Machine-learning estimates, not calculations

Compound, Symmetry, System, Method, Remark, Result
bixbyite In2O3, -, F interstitial directly beside the K-on-In substitution, estimated HSE06, -, neutral-state association energy 1.12 eV
β-Si3N4, -, Sc on Si's site next to interstitial H, ML-HSE06, -, energy released by the reaction Sc_Si(-1) + H_i(+1) → Sc_Si–H_i(0) 1.23 eV
monoclinic ZrO2, -, first-neighbour pair formed by a single Na interstitial and Si on the O sublattice, estimated HSE06, shallow levels aren't counted, charge transition level (+7/+5) below the conduction band minimum 3.04 eV
α-Al2O3, -, Mo substituting for Al paired with a single Ca atom replacing Al at nearest-neighbour distance, ML-predicted HSE06, shallow levels aren't counted, transition level above valence band (+1/0) 3.12 eV
h-BN, -, Li_B substitution next to interstitial C, ML-predicted HSE06, shallow levels aren't counted, -1/-2 ionization level above the VBM 4.45 eV
fluorite CeO2, -, nearest-neighbor pair of interstitial Co and Ti at a Ce site, surrogate HSE06, shallow levels aren't counted, thermodynamic charge transition level (+1/0) from the valence band 2.96 eV
zinc-blende GaAs, -, Si on As's site next to interstitial O, surrogate HSE06, -, binding energy (positive if they attract) (Si_As(-1) + O_i(0) → Si_As–O_i(-1)) 0.37 eV
wurtzite GaN, -, Cl on N's site next to Mo on Ga's site, ML-HSE06, -, pair binding energy (Cl_N(+2) + Mo_Ga(+2) → Cl_N–Mo_Ga(+4)) -1.74 eV
monoclinic HfO2, P21/c, interstitial Be next to interstitial F, surrogate HSE06, -, binding energy for E_F pinned at mid-gap 0.99 eV
YOF, R-3m, "W in interstitial configuration, q = +2, rhombohedral", ML-r2SCAN, -, diffusion barrier 1.69 eV
wurtzite AlN, P63mc, As at a N site paired with a vacant N site, surrogate HSE06, -, binding energy evaluated at the valence band's top -1.37 eV
zinc-blende ZnSe, F-43m, substitutional lithium on the zinc sublattice paired with silicon at a zinc site, ML-predicted HSE06, shallow levels aren't counted, thermodynamic +1/-1 level above the valence band 2.36 eV